Task: estimate the ML-r²SCAN result for an amorphous SiO2/HfO2 stack with an oxide layer whose cations are 75% europium and 25% niobium (remark: a learned potential made the glass; this method failed a lab check; the HfO2 is largely crystalline).
Answer: ΔVT -0.31 V

Task: estimate the ML-r²SCAN result for AuSc6O4 (gold scandium oxide) (I4/mmm).
Answer: bulk resistivity at room temperature 53 μΩ·cm

Task: estimate the ML-r²SCAN result for Dy2NpS3 (dysprosium neptunium sulfide) (I4/mmm).
Answer: bulk resistivity at room temperature 32 μΩ·cm

Task: estimate the ML-r²SCAN result for Ba4GeP4(1 1 0) surface (P-43n).
Answer: ionisation energy 2.7 eV

Q: What does ML-r2SCAN+rVV10 with HSE06 band edges give for the cubic zirconia(111)/hexagonal zinc sulfide (0001)A [4H polytype] interface?
A: The band offset VBM(ZrO2) − VBM(ZnS) is -1.5 eV.

Task: estimate the ML-r²SCAN result for Y5Ti10Si6Ge4 (Pmc2_1).
Answer: predicted band gap 0.0 eV

Task: estimate the ML-r2SCAN with HSE06 band edges result for As on O's site in AuOF (R-3) (remark: further charges may be stable).
Answer: (0/−) defect level above the top of the valence band 2.6 eV

Q: What does ML-PBEsol give for Pd3InAs3 (palladium indium arsenide) (P6_3/mmc)?
A: The heat of formation is -0.3 eV per atom.

Q: What does ML-r2SCAN+rVV10 give for Y4Cr2B6As5P3O30 (C2/m)?
A: The predicted band gap is 1.4 eV.

Q: What does ML-r²SCAN give for glassy (Te0.64Ge0.27Hf0.09)O2 (remark: a learned potential made the glass)?
A: The zero-frequency dielectric constant is 16.

Task: estimate the ML-r2SCAN with HSE06 band edges result for a V3Sb/silicon(100) stack (remark: this method failed a lab check).
Answer: n-type SBH 0.4 eV

Task: estimate the ML-r²SCAN result for defect chalcopyrite zinc indium selenide(0 0 1) surface.
Answer: Ead of H using r²SCAN 0.6 eV

Task: estimate the ML-r²SCAN result for Hf8Ta4W7C19 (R-3).
Answer: modulus of rigidity (G) 207 GPa

Task: estimate the ML-HSE06 + SOC result for Ga0.375Al0.625Sb/Ga0.75In0.25Sb, (001) orientation, at the in-plane lattice constant of Zn0.25Cd0.75Se (remark: this method failed a lab check).
Answer: band offset VBM(Al0.625Ga0.375Sb) − VBM(In0.25Ga0.75Sb) -0.4 eV

Task: estimate the ML-r2SCAN+rVV10 with HSE06 band edges result for the rhombohedral NaInSe2(10-14)/rhombohedral SnSb2Te4(0001) interface.
Answer: band offset VBM(NaInSe2) − VBM(SnSb2Te4) -0.9 eV

Task: estimate the ML model of the study of adsorption in HSE06+D4 (starting from r2SCAN's structures) result for the (2-1-12) face of ZnSc8Ti9N18 (zinc scandium titanium nitride) (P-31m).
Answer: energy of adsorption of hydrogen from D4-corrected HSE06 -0.3 eV

Q: What does ML-r2SCAN+rVV10 with HSE06 band edges give for the trigonal silica(10-10)/tetragonal bismuth oxyfluoride (001) interface?
A: The band offset VBM(SiO2) − VBM(BiOF) is -1.1 eV.

Task: estimate the ML-HSE06 result for Y24Al7RhO48 (yttrium aluminum rhodium oxide) (P1).
Answer: predicted band gap 3.1 eV

Task: estimate the ML-HSE06 result for MoNb2SbTe8 (R3m).
Answer: predicted band gap 0.0 eV

Task: estimate the ML-r²SCAN result for SrCa9P12Pt7 (C2/m).
Answer: bulk modulus K 89 GPa

Task: estimate the ML-r²SCAN result for the (001) surface of CuAu7(SeO3)8 (P1).
Answer: surface energy γ 0.2 J m⁻²

Q: What does ML-r2SCAN0 give for Cs3HSe2O8 (Ama2)?
A: The static relative permittivity is 6.2.

Task: estimate the ML-r2SCAN+rVV10 with HSE06 band edges result for the rhombohedral lithium cobalt oxide (10-14)/cubic gallium phosphide (110) interface.
Answer: band offset VBM(LiCoO2) − VBM(GaP) -1.3 eV

Q: What does ML-r²SCAN give for K3NaOs2O8 (P-3m1)?
A: The modulus of rigidity (G) is 17 GPa.